| crystal | space group | case | method | remark | result |
|---|---|---|---|---|---|
| PtSn3Ge8S12 | P1 | - | ML-r²SCAN+rVV10 | - | formation energy -0.33 eV atom⁻¹ |
| amorphous Sb₃P₁₉Te₃₅Se₄₃ | - | - | ML-r²SCAN+D3 | a learned potential made the glass | predicted gap without tail states 1.13 eV |
| AlAs/In₀.₅₆₂₅Ga₀.₄₃₇₅As interface, (001) orientation, at the in-plane lattice constant of GaAs | - | - | ML-HSE06 with spin–orbit coupling | this method failed a lab check | valence band discontinuity ΔE_v (positive if higher in AlAs) -0.77 eV |
| Sr(BrO₃)₂ | #15 | - | ML-r²SCAN | - | predicted bandgap 4.77 eV |
| NdPt2Si2 | P4/nmm | - | ML-r²SCAN | - | plasma energy 4.83 eV |
| amorphous Ga₂₅Te₂₄S₅₁ | - | - | ML-r²SCAN+D3 | a learned potential made the glass | predicted gap without tail states 1.20 eV |
| Cs₄Rb₂MgV₂O₈Te | #164 | F_{O} center | an ML model of the study of a defect (r²SCAN, against HSE06's band edges, with one trapped carrier's self-interaction removed) | further charges may be stable | formation energy of the defect with the Fermi level at mid-gap, under growth conditions that favour it 1.04 eV |
| tetragonal CaHCl (001)/tetragonal Ba₃In₂O₆ (001) interface | - | - | ML-r²SCAN+rVV10 with HSE06 band edges | - | valence band discontinuity ΔE_v (positive if higher in CaHCl) -2.24 eV |
| KO₂ | #15 | - | ML-r²SCAN | - | shear modulus G 11.8 GPa |
| Ge₄Te₃S | #160 | - | ML-r²SCAN+rVV10 | - | effective mass of a hole (m*_h) 0.192 m0 |
| Sr₃ZnCoO₆ | #2 | - | ML-r²SCAN+U | - | shear modulus G 58 GPa |
| Al₃CuMo₂O₁₂ | #166 | - | ML-r²SCAN | - | predicted bandgap 1.08 eV |
| LaSi/ZnO (0001̄) interface | - | - | ML-r²SCAN | - | energy per unit interface area -4.77 J/m2 |
| Co(0001) on Si3N4(10−10) (α-silicon nitride structure) | - | - | ML-r²SCAN+rVV10 with HSE06 band edges | - | n-type Schottky barrier 3.98 eV |
| K₂LiBe₂F₇ | #113 | (100) facet, from the bulk band edges | ML-HSE06 | - | ionization potential (IP) 9.44 eV |
| Co₂Si₅ | #15 | (201) facet | ML-RPBE | - | H adsorption energy (RPBE) -0.31 eV |